Every entry in this file is a machine-learned estimate of what the listed functional would return, not a calculated or measured result. Some random noise has been added.

For substitutional Sb at the Si(111) face beneath a layer of PtGa2 (fluorite type) (remark: an idealized interface), we find the ML-r2SCAN interface segregation energy (referenced to the dopant inside the semiconductor, negative if the best interface site attracts it) to be -0.81 eV.
The complex binding energy (sum of the two neutral formation energies minus that of the neutral pair) that ML-HSE06 assigns to substitutional Re and the Ni_Si substitutional defect on neighbouring sites in silicon is 1.00 eV.
With exchange and correlation described by ML-HSE06, the pair binding energy for Ta on the Al sublattice directly beside a vacancy on the Al sublattice in AlAs (F-43m) (remark: all defects neutral) is 2.3 eV.
For the V_O defect as a nearest neighbour of interstitial N in TiO2 (P42/mnm), we find the ML-HSE06 pairing energy (isolated neutral defects minus neutral pair, positive if bound) to be about 4.5 eV.
Modelling the F interstitial at an interface site in the TiGe2 (C54)/Si(111) stack (remark: an idealized interface) with ML-r2SCAN, one finds that the best-site segregation energy is -1.4 eV.
The value we adopt for the ML-r2SCAN segregation energy per dopant atom of one Bi atom in place of a host Si atom at the interface that SiGe(110) forms with Gd3Si5 (AlB2 type with ordered vacancies) (remark: an idealized interface) is -2.2 eV.
As for the nearest-neighbour configuration of Zn occupying one Ge site and an interstitial O atom in germanium, the pair stabilization energy (energy saved by combining two neutral defects into a neutral complex) with ML-HSE06 comes out at 0.3 eV.
If ML-HSE06 is used for As at a site normally held by Sr with a single O interstitial as its nearest neighbour in tetragonal SrTiO3, the resulting association energy (energy released on pairing, with all species neutral) is about 2.9 eV.
Within the ML-r2SCAN approximation, the best-site segregation energy (interface minus semiconductor interior) for one C atom in an interstitial position at the boundary between Si(001) and a film of V2B3 (remark: an idealized interface) takes the value about -2.89 eV.
ML-HSE06 puts the binding energy (cost of moving the two defects far apart, all species neutral) for Sb substituting for Si immediately neighbouring a single Ag interstitial in Si (Fd-3m) at about -0.41 eV.
In ML-r2SCAN, the work of separation (relaxed separated slabs minus the joined interface, per unit area, with the impurity on its preferred side) associated with an interface holding O at a coverage of 0.80 ML between Rh(001) and SiO2(0001) (quartz structure) (remark: not checked against measurements) is about 0.13 J/m2.
With ML-r2SCAN+rVV10, the relaxed work of separation for the Cu(001)/TiSi-ended Ti5Si3(10-11) (Mn5Si3 structure) junction incorporating B at a coverage of 1/3 ML (remark: this method has passed no lab check, and failed one on pairs that react) is 3.31 J/m².
